ML-HSE06 predicts that TlTcCl6 [R-3m, rhombohedral] has an estimated band gap of 0.0 eV.
ML-HSE06 predicts that Li2ScZnSnSb [P3m1, trigonal] has an estimated band gap of 0.0 eV.
ML-HSE06 gives RbHgICl2 [P1] an estimated band gap of 3.0 eV.
ML-HSE06 with spin-orbit coupling predicts that Y3SiSe2 [C2/c, monoclinic] has an estimated band gap of 0.0 eV.
ML-HSE06 predicts that Co3Ni14Te12As2 [P4/n] has an estimated band gap of 0.0 eV.
ML-HSE06+D3 predicts that Cu2MnZrS4 [I-42m] has an estimated band gap of 2.3 eV.
ML-HSE06 predicts that Ce8Si7SnBr8 [P2/m, monoclinic] has an estimated band gap of 0.0 eV.
an ML model of an optimally tuned hybrid with spin-orbit coupling gives TlCu3Sc6SiS13 [R3, rhombohedral] an estimated band gap of 2.4 eV.
ML-HSE06 predicts that ZnGe2Te4 [C2] has an estimated band gap of 1.0 eV.
ML-HSE06 predicts that YRh3O6 [Cmcm] has an estimated band gap of 2.9 eV.
ML-HSE06+D3 gives K2SrSnTe4 [I-42m, tetragonal] an estimated band gap of 1.6 eV.
ML-HSE06 predicts that Ba2Sr7Ca7Si8S12 [P-1, triclinic] has an estimated band gap of 1.4 eV.
ML-HSE06 predicts that NiSnTaO6 [P42nm] has an estimated band gap of 1.7 eV.
ML-DD-r2SCANH with spin-orbit coupling gives Sc3In5Ag4Se4S10 [P-42m, tetragonal] an estimated band gap of 2.4 eV.
ML-HSE06 predicts that Ca2HgZn2Se5 [I-4m2, tetragonal] has an estimated band gap of 1.8 eV.
ML-HSE06 predicts that Te3H10N10S2 [P-1, triclinic] has an estimated band gap of 2.8 eV.
ML-G0W0 with spin-orbit coupling predicts that Cd2OsCl6 [Pnnm, orthorhombic] has an estimated band gap of 2.9 eV.
ML-HSE06 gives LiBa4MnW2O12 [Cc, monoclinic] an estimated band gap of 2.6 eV.
ML-HSE06 predicts that K2MgSiTe4 [I-42m, tetragonal] has an estimated band gap of 2.0 eV.
ML-HSE06 predicts that Fe11O16 [P6522] has an estimated band gap of 1.2 eV.
ML-HSE06 gives V4O9 [C2/c, monoclinic] an estimated band gap of 2.0 eV.
ML-HSE06 gives LiNbMoO6 [Pbcn, orthorhombic] an estimated band gap of 4.3 eV.
ML-GW (G0W0@r2SCAN) gives ZnSnI5 [C2, monoclinic] an estimated band gap of 2.1 eV.
ML-HSE06 gives TlAg6BTe4Cl6 [P2/m, monoclinic] an estimated band gap of 1.2 eV.
ML-HSE06 gives LiHf4Au6Se11 [R-3m, rhombohedral] an estimated band gap of 0.0 eV.
ML-HSE06 gives RbCaICl2 [P2_1/m, monoclinic] an estimated band gap of 5.4 eV.
ML-HSE06 gives CaGa2PdO6 [P2_1/c, monoclinic] an estimated band gap of 3.2 eV.
ML-DD-RSH-CAM with spin-orbit coupling gives Sr2Ge2H7 [P-3, trigonal] an estimated band gap of 2.1 eV.
ML-HSE06 predicts that Tl3PaSb3S8 [R-3m, rhombohedral] has an estimated band gap of 0.5 eV.
ML-HSE06 predicts that Y6Zr2Ir22Pt3O3 [P4/mmm, tetragonal] has an estimated band gap of 0.0 eV.
ML-HSE06 predicts that C7H7NO6Ba [C2/c] has an estimated band gap of 4.9 eV.
ML-HSEsol gives Br11HgSn4Te16 [Cm] an estimated band gap of 0.3 eV.